Estimated by a model fitted to DFT

ML-estimated DFT-HSE06 gives the beryllium–iron complex (Be<sub>In</sub>–Fe<sub>i</sub>) in zinc-blende InP a binding energy E<sub>b</sub> for neutral pair from neutral constituents (> 0 is attractive) of 1.65 eV.
ML-predicted DFT-HSE06 predicts that the boron–scandium complex (B<sub>Hf</sub>–Sc<sub>Hf</sub>) in m-HfO<sub>2</sub> has a binding energy E<sub>b</sub> for (B<sub>Hf</sub>–Sc<sub>Hf</sub>)<sup>2-</sup> from B<sub>Hf</sub><sup>-</sup> + Sc<sub>Hf</sub><sup>-</sup> (> 0 is attractive) of 0.01 eV.
ML-DFT-HSE06 gives the sulfur–strontium complex (S<sub>O</sub>–Sr<sub>Zr</sub>) in monoclinic O<sub>2</sub>Zr (P2<sub>1</sub>/c, #14) a binding energy E<sub>b</sub> for Fermi energy at the conduction band edge (> 0 is attractive) of 0.39 eV.
estimated DFT-HSE06 predicts that the chlorine–sulfur complex (Cl<sub>N</sub>–S<sub>N</sub>) in wurtzite GaN (remark: shallow levels aren't counted) has a transition level (3+/+) above E<sub>v</sub> of 2.62 eV.
ML-DFT-r2SCAN gives v<sub>Si</sub>-mediated Cr<sub>Si</sub> diffusion in 3C-CSi (F-43m, #216) (q = +3) a migration barrier of 5.29 eV.
ML-DFT-HSE06 predicts that the sodium–fluorine complex (Na<sub>In</sub>–F<sub>i</sub>) in bixbyite In<sub>2</sub>O<sub>3</sub> (Ia-3, #206) has a binding energy E<sub>b</sub> for Fermi energy at mid-gap (> 0 is attractive) of 0.42 eV.
surrogate DFT-HSE06 predicts that Ag on Al's site next to Mg on Al's site in zinc-blende AlAs (F-43m) has a binding energy E<sub>b</sub> for Fermi energy at the conduction band edge (> 0 is attractive) of -0.64 eV.
estimated DFT-HSE06 gives the aluminum–lithium complex (Al<sub>Ti</sub>–Li<sub>Ti</sub>) in rutile O<sub>2</sub>Ti (P4<sub>2</sub>/mnm, #136) a binding energy E<sub>b</sub> for (Al<sub>Ti</sub>–Li<sub>Ti</sub>)<sup>2-</sup> from Al<sub>Ti</sub><sup>-</sup> + Li<sub>Ti</sub><sup>-</sup> (> 0 is attractive) of 0.23 eV.